Machine-learning estimates for real and hypothetical materials:

| compound | space group | case | theory | remark | (0/−) charge transition level above the VBM [eV] |
|---|---|---|---|---|---|
| triclinic LiSbH$_{2}$Cl$_{8}$ | P$\bar{1}$ | point defect $\mathrm{v_{H}}$ | ML-HSE | further charges may be stable | 2.3 |
| CuSiAsS | R3m | As vacancy | ML-HSE | further charges may be stable | 0.4 |
| Y2O2(O2) | C2/m | N on O's site | ML-r2SCAN with HSE06 band edges | further charges may be stable | 2.8 |
| orthorhombic MgGeO$_{3}$ | Pbca | point defect $\mathrm{Au_{Mg}}$ | ML-r2SCAN with HSE06 band edges | further charges may be stable | 3.4 |
| Bi2CuSbO6 | P21/c | N on O's site | ML-DD-RSH-CAM | further charges may be stable | 1.6 |
| BiCuPtS3 | P212121 | Mg on Bi's site | ML-r2SCAN with HSE06 band edges | further charges may be stable | 0.0 |
| monoclinic Cd$_{3}$Te$_{2}$Se | Cc | point defect $\mathrm{N_{Se}}$ | ML-HSE | further charges may be stable | 0.0 |
| orthorhombic C$_{4}$H$_{6}$N$_{2}$OS | P2$_{1}$2$_{1}$2$_{1}$ | point defect $\mathrm{v_{H}}$ | ML-DD-RSH-CAM | further charges may be stable | 4.1 |
| Y2Zr2O5Se2 | I4/mmm | Co on Y's site | ML-DD-RSH-CAM | further charges may be stable | 0.3 |
| trigonal Na$_{3}$HoSb$_{2}$ | P$\bar{3}$m1 | point defect $\mathrm{v_{Ho}}$ | ML-HSE | further charges may be stable; 4f levels left out | 0.0 |
| tetragonal Ag$_{2}$MgSiSe$_{4}$ | I$\bar{4}$ | point defect $\mathrm{Er_{Mg}}$ | ML-HSE | further charges may be stable; 4f levels left out | 2.3 |
| YBi3Se6 | P21/m | Mg on Y's site | ML-r2SCAN with HSE06 band edges | further charges may be stable | 0.0 |
| trigonal CaIr$_{2}$P$_{2}$ | P3$_{2}$21 | point defect $\mathrm{C_{P}}$ | ML-HSE | further charges may be stable | 0.0 |
| monoclinic GeS$_{2}$ | P2$_{1}$/c | point defect $\mathrm{As_{Ge}}$ | ML-DD-RSH-CAM | further charges may be stable | 2.9 |
| cubic InAs | F$\bar{4}$3m | point defect $\mathrm{C_{As}}$ | ML-r2SCAN+rVV10 with HSE06 band edges | further charges may be stable | 0.0 |
| orthorhombic MnAuCr$_{2}$S$_{4}$ | Fmm2 | point defect $\mathrm{v_{S}}$ | ML-DD-RSH-CAM | further charges may be stable | 1.6 |
| monoclinic Be$_{2}$Si$_{2}$AsP$_{3}$ | C2 | point defect $\mathrm{C_{P}}$ | ML-DD-RSH-CAM | further charges may be stable | 0.0 |
| rhombohedral CdIn$_{4}$P$_{4}$Se | R3m | point defect $\mathrm{P_{Se}}$ | ML-DD-RSH-CAM | further charges may be stable | 0.1 |
| orthorhombic Y$_{2}$Al$_{2}$InCoO$_{9}$ | Pmc2$_{1}$ | point defect $\mathrm{v_{Al}}$ | ML-HSE | further charges may be stable | 1.3 |
| orthorhombic ordered In$_{0.5}$Ga$_{0.5}$N | Pna2$_{1}$ | point defect $\mathrm{v_{Ga}}$ | ML-r2SCAN with HSE06 band edges | further charges may be stable | 1.6 |
| orthorhombic CsAs$_{2}$Se$_{3}$ | Pnma | point defect $\mathrm{Cl_{Se}}$ | ML-HSE | further charges may be stable | 1.4 |
| orthorhombic SiB$_{2}$O$_{5}$ | C222$_{1}$ | point defect $\mathrm{O_{Si}}$ | ML-r2SCAN with HSE06 band edges | further charges may be stable | 3.6 |
| TiGeO4 | Cmmm | Al on Ge's site | ML-r2SCAN with HSE06 band edges | further charges may be stable | 0.4 |
| AgLiAl2S4 | I-42m | S vacancy | ML-DD-RSH-CAM | further charges may be stable | 3.4 |